Properties predicted by machine learning (not first-principles results).

When the (101) facet of Sr-Mo-Ni compound SrMoNi₆ (space group P4/mmm, #123) is calculated with ML-r2SCAN, the work function is 3.25 eV.

We ran ML-r2SCAN on HV3O6 (space group Cm) and found that its predicted band gap is 0.07 eV.

We ran ML-r²SCAN+rVV10 on Ca₄AsTe₂Br (space group I4/mmm, #139) and found that its mean electron effective mass is 0.41 m_e.

When the (213) facet of Ni-Pd-In compound NiPdIn₄ (space group I4/mcm, #140) is calculated with ML-r2SCAN, the work function is 4.19 eV.